Estimates for ideal, clean interfaces

[ML-predicted r2SCAN+rVV10] Pnma Cr3C(010) on Pm-3m LuMg(100): work of separation (WoS) = 3.92 J/m^2
[ML-predicted r2SCAN+rVV10] Pm-3n V3Sb (100)/P3221 CaIr2P2 (10-10) (remark: this method failed a lab check: work of separation): work of separation (WoS) = 2.91 J/m^2
[ML-predicted r2SCAN+rVV10] Pm-3m RuAl (111)/Im-3m K (110): work of separation (WoS) = 1.36 J/m^2
[ML-predicted r2SCAN+rVV10] P4/mbm Mo3B2 (110)/Fm-3m Ir (111): work of separation (WoS) = 5.79 J/m^2
[ML-predicted r2SCAN+rVV10] R-3m RbHoSe2(10-14) on P63/mmc Na3Sb(0001): work of separation (WoS) = 0.5 J/m^2
[ML-predicted r2SCAN+rVV10] P4/ncc Sr3SiO5 (100)/P4/mmm K2PtCl4 (201): work of separation (WoS) = 0.67 J/m^2
[ML-predicted r2SCAN+rVV10] Sr (001) on a scheelite-structured CaWO4 (001) substrate (remark: this method failed a lab check: a work of adhesion's change between two substrates): interfacial cleavage energy = 0.96 J/m^2
[ML-predicted r2SCAN+rVV10] R-3m B (01-12)/R3m Ga3PO7 (11-20): work of separation (WoS) = 3.74 J/m^2
[ML-predicted r2SCAN+rVV10] Pm-3m HfRu (111)/F-43m GaAs (111)B (remark: this method failed a lab check: work of separation): work of separation (WoS) = 3.35 J/m^2
[ML-predicted r2SCAN+rVV10] Im-3m Li(100) on Pnma BaI2(101) (remark: this method failed a lab check: work of separation): work of separation (WoS) = 0.49 J/m^2
[ML-predicted r2SCAN+rVV10] R-3m PtCoO2 (01-12)/I4/mcm RbN3 (101) (remark: this method failed a lab check: work of separation): work of separation (WoS) = 0.6 J/m^2
[ML-predicted r2SCAN+rVV10] C2/m Nb6C5 (11-1)/R-3m RbNdO2 (0001) (remark: this method failed a lab check: work of separation): work of separation (WoS) = 0.65 J/m^2